- K<sub>4</sub>Si<sub>5</sub>O<sub>12</sub> (I-4, tetragonal), potassium-site vacancy (V<sub>K</sub>), at the chemical potential limit most favorable to the defect: ML-r²SCAN+rVV10 with HSE06 band edges (remark: further charges may be stable) energy of defect formation with the Fermi level at the gap centre 0.16 eV
- Ga<sub>4</sub>Sb<sub>3</sub>As (P-43m, cubic), sulfur in an interstitial position (S<sub>i</sub>): an ML model of the study of a defect (r²SCAN+rVV10, against HSE06's band edges) (remark: further charges may be stable) E<sub>f</sub>(defect) at E<sub>F</sub> = (E<sub>V</sub> + E<sub>C</sub>)/2 for the most favorable chemical potentials 2.28 eV
- Cd9In14GeS32 (C2/m), Sr on In's site, in the growth that favours it most: ML-r²SCAN+rVV10 with HSE06 band edges (remark: further charges may be stable) energy of defect formation with the Fermi level at the gap centre 1.43 eV
- TcReSe<sub>2</sub>S<sub>2</sub> (P-1, triclinic), molybdenum substituting for technetium (Mo<sub>Tc</sub>), at the chemical potential limit most favorable to the defect: ML-r²SCAN+rVV10 with HSE06 band edges (remark: further charges may be stable) energy of defect formation with the Fermi level at the gap centre 0.42 eV
- SrBa<sub>2</sub>S<sub>3</sub> (Pnma, orthorhombic), bromine substituting for sulfur (Br<sub>S</sub>): an ML model of the study of a defect (r²SCAN+rVV10, against HSE06's band edges) (remark: further charges may be stable) E<sub>f</sub>(defect) at E<sub>F</sub> = (E<sub>V</sub> + E<sub>C</sub>)/2 for the most favorable chemical potentials -1.24 eV
- Mg2NF (I41/amd), O on N's site, in the growth that favours it most: ML-r²SCAN with HSE06 band edges (remark: further charges may be stable) energy of defect formation with the Fermi level at the gap centre 0.09 eV
- Bi<sub>2</sub>Sr<sub>6</sub>SbN (P2<sub>1</sub>/c, monoclinic), antimony self-interstitial (Sb<sub>i</sub>), at the chemical potential limit most favorable to the defect: ML-r²SCAN with HSE06 band edges (remark: further charges may be stable) energy of defect formation with the Fermi level at the gap centre 2.18 eV
- ScKO<sub>2</sub> (R-3m, rhombohedral), scandium self-interstitial (Sc<sub>i</sub>), at the chemical potential limit most favorable to the defect: ML-r²SCAN with HSE06 band edges (remark: further charges may be stable) energy of defect formation with the Fermi level at the gap centre 4.01 eV
- orthorhombic calcium fluoride, bromine substituting for fluorine (Br<sub>F</sub>), at the chemical potential limit most favorable to the defect: ML-r²SCAN with HSE06 band edges (remark: further charges may be stable) energy of defect formation with the Fermi level at the gap centre 1.73 eV
- CdZn2S3 (Fdd2), S on Cd's site, in the growth that favours it most: ML-r²SCAN with HSE06 band edges (remark: further charges may be stable) energy of defect formation with the Fermi level at the gap centre 2.11 eV
- CdCu<sub>2</sub>GeTe<sub>3</sub>S (Cm, monoclinic), indium substituting for cadmium (In<sub>Cd</sub>), at the chemical potential limit most favorable to the defect: ML-r²SCAN+rVV10 with HSE06 band edges (remark: further charges may be stable) energy of defect formation with the Fermi level at the gap centre 0.42 eV
- Zn<sub>7</sub>MgO<sub>8</sub> (P3m1, trigonal), aluminum substituting for zinc (Al<sub>Zn</sub>), at the chemical potential limit most favorable to the defect: ML-r²SCAN with HSE06 band edges (remark: further charges may be stable) energy of defect formation with the Fermi level at the gap centre -1.03 eV
- In<sub>3</sub>LuO<sub>6</sub> (R-3, rhombohedral), lutetium self-interstitial (Lu<sub>i</sub>), at the chemical potential limit most favorable to the defect: ML-r²SCAN with HSE06 band edges (remark: further charges may be stable) energy of defect formation with the Fermi level at the gap centre 0.83 eV
- SnPbTe<sub>2</sub> (P4/mmm, tetragonal), copper in an interstitial position (Cu<sub>i</sub>): an ML model of the study of a defect (r²SCAN+rVV10, against HSE06's band edges) (remark: further charges may be stable) E<sub>f</sub>(defect) at E<sub>F</sub> = (E<sub>V</sub> + E<sub>C</sub>)/2 for the most favorable chemical potentials 1.08 eV
- magnesium telluride (F-43m, cubic), selenium substituting for tellurium (Se<sub>Te</sub>), at the chemical potential limit most favorable to the defect: ML-r²SCAN+rVV10 with HSE06 band edges (remark: further charges may be stable) energy of defect formation with the Fermi level at the gap centre 0.22 eV
- InGeSiAs (Cc, monoclinic), nitrogen substituting for arsenic (N<sub>As</sub>), at the chemical potential limit most favorable to the defect: ML-r²SCAN with HSE06 band edges (remark: further charges may be stable) energy of defect formation with the Fermi level at the gap centre 2.37 eV
- Cd<sub>2</sub>HgTe<sub>3</sub> (Cc, monoclinic), mercury-on-cadmium antisite defect (Hg<sub>Cd</sub>), at the chemical potential limit most favorable to the defect: ML-r²SCAN+rVV10 with HSE06 band edges (remark: further charges may be stable) energy of defect formation with the Fermi level at the gap centre 0.04 eV
- AlGa<sub>7</sub>P<sub>8</sub> (F-43m, cubic), gallium-site vacancy (V<sub>Ga</sub>), at the chemical potential limit most favorable to the defect: ML-r²SCAN+rVV10 with HSE06 band edges (remark: further charges may be stable) energy of defect formation with the Fermi level at the gap centre 3.04 eV
- Ge4SeS3 (P-1), P on Ge's site: an ML model of the study of a defect (r²SCAN+rVV10, against HSE06's band edges) (remark: further charges may be stable) E<sub>f</sub>(defect) at E<sub>F</sub> = (E<sub>V</sub> + E<sub>C</sub>)/2 for the most favorable chemical potentials 1.33 eV
- Cu<sub>2</sub>GeO<sub>3</sub> (Cc, monoclinic), fluorine substituting for oxygen (F<sub>O</sub>): an ML model of the study of a defect (r²SCAN, against HSE06's band edges) (remark: further charges may be stable) E<sub>f</sub>(defect) at E<sub>F</sub> = (E<sub>V</sub> + E<sub>C</sub>)/2 for the most favorable chemical potentials 1.01 eV
- RbHfF5 (Cmce), interstitial H, in the growth that favours it most: ML-r²SCAN with HSE06 band edges (remark: further charges may be stable) energy of defect formation with the Fermi level at the gap centre 1.06 eV
- FeSi<sub>15</sub>H<sub>14</sub> (P1, triclinic), gallium substituting for iron (Ga<sub>Fe</sub>): an ML model of the study of a defect (r²SCAN+rVV10, against HSE06's band edges) (remark: further charges may be stable) E<sub>f</sub>(defect) at E<sub>F</sub> = (E<sub>V</sub> + E<sub>C</sub>)/2 for the most favorable chemical potentials 0.93 eV
- Ag2SiTe2S (Cmc21), S on Te's site, in the growth that favours it most: ML-r²SCAN+rVV10 with HSE06 band edges (remark: further charges may be stable) energy of defect formation with the Fermi level at the gap centre 0.05 eV
- PbAs<sub>2</sub>O<sub>6</sub> (P-31m, trigonal), tin substituting for arsenic (Sn<sub>As</sub>): an ML model of the study of a defect (r²SCAN+rVV10, against HSE06's band edges) (remark: further charges may be stable) E<sub>f</sub>(defect) at E<sub>F</sub> = (E<sub>V</sub> + E<sub>C</sub>)/2 for the most favorable chemical potentials 0.56 eV